# Output of a DFT surrogate

[ML-r2SCAN+U] VNbO2 (vanadium niobium oxide) [Pc, #7]: maximum spin moment within an atomic sphere = 1.89 μ_B
[ML-r2SCAN] Ca4Ni6Si23 [C2/m]: maximum spin moment within an atomic sphere = 0.33 μ_B
[ML-r2SCAN+U] Ba6AlMo3O14 (barium aluminum molybdenum oxide) [C2, #5]: maximum spin moment within an atomic sphere = 1.15 μ_B
[ML-r2SCAN] Zr2Cr4P5 [Ibam]: maximum spin moment within an atomic sphere = 2.24 μ_B
[ML-r2SCAN+U] RbLa3Fe4O12 (rubidium lanthanum iron oxide) [Pm, #6]: maximum spin moment within an atomic sphere = 3.85 μ_B
[ML-r2SCAN+rVV10] Rb2MnZr2S6 (rubidium manganese zirconium sulfide) [C2/m, #12]: maximum spin moment within an atomic sphere = 4.41 μ_B
[ML-r2SCAN] Y-Hf-Mo compound Y2HfMo2 [Immm, #71]: maximum spin moment within an atomic sphere = 0.23 μ_B
[ML-r2SCAN] V-Rh-Cd compound VRh2Cd [R-3m, #166]: maximum spin moment within an atomic sphere = 0.90 μ_B